# Approximate values from a learned model (not calculations)

- Al4Si3O12 (space group P21212): ML-HSE06 electronic permittivity 2.67
- NaSbO$_2$ (sodium metaantimonite) (space group C2/c): ML-HSE06, on the structure from r²SCAN+rVV10 electronic permittivity in HSE06 3.90
- CuCrTiO$_4$ (space group Imma): ML-HSE06 electronic permittivity 6.56
- ScAsO$_3$ (space group Pmm2): ML-HSE06, on the structure from r²SCAN+U electronic permittivity 3.82